ML-r²SCAN predicts that NbInS2 in P-6m2 has an electron-phonon resistivity at 300 K of 68 μΩ cm.
ML-r²SCAN gives crystalline NbAlN2 on amorphous HfO2 (remark: a learned potential made the glass) an unrelaxed interfacial separation energy per unit area of 2.9 J/m².
ML-r2SCAN+rVV10 with HSE06 band edges predicts that interstitial H in Sr4YSbAs2SeO3 in P-1 (in the growth that favours it most) (remark: further charges may be stable) has a defect formation energy with EF halfway between the VBM and CBM of 1.0 eV.
ML-HSE06+SOC predicts that the interface of GaSb with In0.25Al0.4375Ga0.3125As0.0625Sb0.9375, pseudomorphic on In0.0625Ga0.9375Sb(001) (remark: this method failed a lab check) has a CBO (In0.25Al0.4375Ga0.3125As0.0625Sb0.9375 − GaSb) of 0.3 eV.
ML-r2SCAN+rVV10 gives the Ba3OSe2 (21-30) surface in P63cm an ionisation energy of 4.1 eV.
ML-r2SCAN+rVV10 predicts that PbO–Ta2O5–TiO2–ZrO2 glass (57 mol% PbO, 21.2 mol% Ta2O5, 14.5 mol% TiO2, 7.3 mol% ZrO2) (remark: a learned potential made the glass) has a Young's modulus of elasticity of 52 GPa.
ML-HSE06, on the structure from r2SCAN predicts that BaCdSe2O8 in R-3 has a clamped-ion dielectric permittivity ε(∞) of 2.9.
ML-GGA-PBEsol predicts that a neutral Pd-site vacancy in Pd3Sc in Pm-3m (Pd-rich regime) has a ΔEf of 1.7 eV.